To the reader: each result here is what a machine-learned model estimates the named functional would give, not a calculation or measurement. Some random noise has been added.

Entry for the nearest-neighbour configuration of an added B atom on top of the layer and the Ru adatom in 1L-WSe2 (remark: all defects neutral): surrogate DFT-HSE06 defect-defect binding energy = 3.1 eV.
Here the binding energy (positive if they attract) (between neutral defects) for Bi on W's site next to H on Se's site in 2H-WSe2 (P63/mmc) is given by surrogate DFT-HSE06 as about 1.2 eV.
The surrogate DFT-HSE06 result for the association energy (neutral defects, isolated defects minus complex) of a Fe-on-Ga substitution neighboring a N-on-As substitution (Fe_Ga–N_As) in cubic gallium monoarsenide is 0.1 eV.
The surrogate DFT-HSE06 functional places the binding energy (positive if they attract) (between neutral defects) for Ge on B's site next to interstitial F in BN (F-43m) at 4.0 eV.
As for Au on Si's site next to interstitial F in α-quartz SiO2 (P3221), the binding energy of the complex (positive if bound) for neutral defects with surrogate DFT-HSE06 comes out at 2.16 eV.
The value we adopt for the surrogate DFT-HSE06 E_bind (neutral defects, positive = bound) of Cd on Ga's site next to interstitial Pt in zinc-blende GaAs (F-43m) is 1.33 eV.
We consider a B interstitial next to a Se-for-S substitution (B_i–Se_S) in cubic ZnS, for which the surrogate DFT-HSE06 pairing energy for neutral defects (energy cost of separating the pair) is 0.87 eV.
For the complex formed by the O self-interstitial and F replacing O in rhombohedral LAO (R-3c), the binding energy (positive if they attract) (between neutral defects) at the surrogate DFT-HSE06 level of theory is 3.62 eV.
Surrogate DFT-HSE06 complex binding energy for neutral defects (isolated defects minus complex) for an interstitial vanadium atom adjacent to a F atom occupying a Se lattice site in 2H-tungsten diselenide (No. 194): 1.9 eV.
The table lists the surrogate DFT-HSE06 complex binding energy (sum of the two neutral formation energies minus that of the neutral pair) for 1L-MoTe2 with one Mn atom adsorbed on the sheet sitting right next to a single Co adatom as about 1.2 eV.
The short answer is that the surrogate DFT-HSE06 binding energy (positive if they attract) (between neutral defects) for Br replacing S next to C replacing W in 2H-tungsten disulfide (P6$_3$/mmc) is 2.0 eV.
Method: surrogate DFT-HSE06; property: binding energy Eb (positive if bound) for neutral defects; structure: a hafnium-for-lanthanum substitution paired with a cobalt interstitial (Hf_La–Co_i) in rhombohedral perovskite lanthanum aluminum oxide; value: 1.86 eV.
For a system consisting of In on Al's site next to In on Al's site in α-Al2O3 (R-3c), the surrogate DFT-HSE06 binding energy (positive if they attract) (between neutral defects) is 0.90 eV.
Checked the surrogate DFT-HSE06 complex binding energy for neutral pair from neutral constituents (positive if bound) for a H-on-F substitution next to a Sn-on-Ca substitution (H_F–Sn_Ca) in cubic calcium difluoride and got 4.4 eV.
For the E_bind for neutral pair from neutral constituents (energy cost of separating the pair) of a pair made of an interstitial tantalum atom and an interstitial zirconium atom in antiferrodistortive strontium titanium trioxide, surrogate DFT-HSE06 yields 0.2 eV.
[surrogate DFT-HSE06] The pair binding energy (positive means attraction) for neutral pair from neutral constituents for Bi on As's site next to interstitial Au in zinc-blende GaAs (F-43m) is 0.53 eV.
Property: binding energy of the complex for neutral pair from neutral constituents (energy cost of separating the pair); system: Mg on B's site next to interstitial C in h-BN (P63/mmc); surrogate DFT-HSE06 value: 3.7 eV.
